Learned estimates of DFT results for materials that may not exist

ML-r2SCAN+rVV10 run on Sb(0001) on Nb-ended Nb2AlC(0001) (211 MAX structure) (remark: this method failed a lab check) finished: work of separation = 2.14 J/m²
ML-r2SCAN+rVV10 run on K(110) on tetragonal zirconia-type ZrO2(101) (remark: this method failed a lab check) finished: work of separation = 0.41 J/m²
ML-r2SCAN+rVV10 run on Pb(001) on rutile-type GeO2(110) (remark: this method failed a lab check) finished: work of separation = 0.84 J/m²
ML-r2SCAN+rVV10 run on Ag(111) on BeO(11−20) (remark: this method failed a lab check) finished: work of separation = 0.51 J/m²
ML-r2SCAN+rVV10 run on Al3Sc(111) on TaSi2(11−21) (remark: this method failed a lab check) finished: work of separation = 2.80 J/m²
ML-r2SCAN+rVV10 run on Cu(001) on WB(112) (remark: this method failed a lab check) finished: work of separation = 3.58 J/m²
ML-r2SCAN+rVV10 run on La(111) on C-terminated Ti3AlC(001) (remark: this method failed a lab check) finished: work of separation = 2.46 J/m²
ML-r2SCAN+rVV10 run on NiAl(110) on β-gallia-type Ga2O3(100) (remark: this method failed a lab check) finished: work of separation = 0.86 J/m²